ML estimates for real and hypothetical materials:

compound & symmetry & case & functional & remark & result \\
\hline
face-centered cubic Mg & - & interstitial Mg (Mg_i) diffusion, path: the easiest & ML-r²SCAN on a learned potential's paths & - & migration energy ΔEm 0.01 eV \\
orthorhombic CaMnS3Sr & Cmcm, no. 63 & In_Sr & ML-r²SCAN+rVV10 with HSE06 band edges & further charges may be stable & ε(−/0) − Ev 1.50 eV \\
(100)-oriented monoclinic BiLiO4Ti surface & P2/c, no. 13 & - & an ML model of the study of adsorption in HSE06+D4 (starting from r²SCAN's structures) & - & adsorption energy ΔE_H calculated with HSE06+D4 0.48 eV \\
LaLuO3–YGa0.25Lu0.75O3 heterointerface on a (001) BiAl0.25Sc0.75O3 substrate & - & - & an ML model of a dielectric-dependent hybrid with spin–orbit coupling & this method failed a lab check & valence band offset ΔEv (positive if lower in YGa0.25Lu0.75O3) 0.10 eV \\